Estimated by a model fitted to DFT

compound  method  remark  work of separation [J/m²]
L12 VRh3(100) on orthorhombic IrGe(001)  surrogate r2SCAN+rVV10  -  4.1
cubic ScPdSb(110) on CsCl-type TlCl(110)  surrogate r2SCAN+rVV10  -  1.1
L12 HfIr3(111) on α-BiTaO4(010)  surrogate r2SCAN+rVV10  this method failed a lab check: work of separation  1.5
rhombohedral Ni3Se2(10-11) on half-Heusler YPtSb(100)  surrogate r2SCAN+rVV10  this method failed a lab check: work of separation  1.3
Fd-3m YRh2(111) on Pm-3m Ca3SnO(110)  surrogate r2SCAN+rVV10  this method failed a lab check: work of separation  2.4
Pmmn Cu3Al(001) on P4/mmm MnPd(001)  surrogate r2SCAN+rVV10  -  3.3
Fm-3m Ag(110) on P63/mmc Li3P(0001)  surrogate r2SCAN+rVV10  this method failed a lab check: work of separation  1
bcc W(110) on tetragonal PrOBr(001)  surrogate r2SCAN+rVV10  this method failed a lab check: work of separation  0.5
Fd-3m Ti2C(111) on Fddd TiGe2(010)  surrogate r2SCAN+rVV10  -  4.1
hexagonal Ru(10-11) on zircon-type YVO4(100)  surrogate r2SCAN+rVV10  this method failed a lab check: work of separation  1.1
Sn(100) in contact with TiAl-terminated antiperovskite-type Ti3AlC(111)  surrogate r2SCAN+rVV10  this method has passed no lab check, and failed one on pairs that react  2.7
Pm-3m NiAl(111) on P42/mnm MoO2(001)  surrogate r2SCAN+rVV10  -  2.5
rhombohedral Ba2BiSbO6(0001) on trigonal La2O3(0001)  surrogate r2SCAN+rVV10  -  0.7
fcc Ni(110) on bcc Li(100)  surrogate r2SCAN+rVV10  -  2.7
tetragonal PtS(001) on rhombohedral SrZrN2(10-14)  surrogate r2SCAN+rVV10  -  1
monoclinic Lu2WO6(001) on tetragonal CdZnTe2(112) [zincblende (110)]  surrogate r2SCAN+rVV10  -  0.5
tetragonal TiAl3(001) on monoclinic NbAs2(20-1)  surrogate r2SCAN+rVV10  -  2.9
Pnma GdScO3(100) on Pnnm PtO2(100)  surrogate r2SCAN+rVV10  -  2.8
Fd-3m Ge(100) on P4/nmm SnO(001)  surrogate r2SCAN+rVV10  -  0.7
cubic Co2MnGa(100) on tetragonal AgAuF4(100)  surrogate r2SCAN+rVV10  this method failed a lab check: work of separation  3.6
tetragonal Ni3P(100) on tetragonal Hf2Ge(101)  surrogate r2SCAN+rVV10  -  3.8
β-Mo2N(100) on cubic CdS(100)  surrogate r2SCAN+rVV10  this method failed a lab check: work of separation  2
fcc Al(111) on hexagonal TiSe(10-10)  surrogate r2SCAN+rVV10  -  0.9
tetragonal Ti2N(110) on orthorhombic KAuO2(011)  surrogate r2SCAN+rVV10  this method failed a lab check: work of separation  6.8
monoclinic HfTe3(001) on cubic YSb(100)  surrogate r2SCAN+rVV10  -  0.5
monoclinic NbSb2(10-1) on hexagonal Ru7B3(0001)  surrogate r2SCAN+rVV10  -  2.8
monoclinic HfTe3(001) on cubic Mo3Si(110)  surrogate r2SCAN+rVV10  -  2.7
D022 NbGa3(101) on hexagonal Co(10-10)  surrogate r2SCAN+rVV10  -  3.3
cubic SrHg(110) on trigonal La2O3(01-11)  surrogate r2SCAN+rVV10  this method failed a lab check: work of separation  0.7
hexagonal Hf5Ge3(0001) on hexagonal WB2(0001)  surrogate r2SCAN+rVV10  -  4.5
P63/mmc Ti(0001) on Fd-3m Mg2GeO4(111)  surrogate r2SCAN+rVV10  this method failed a lab check: work of separation  4.8
Cu3Au-type PaIr3(110) on TaN(11-20) [P-6m2]  surrogate r2SCAN+rVV10  -  4.5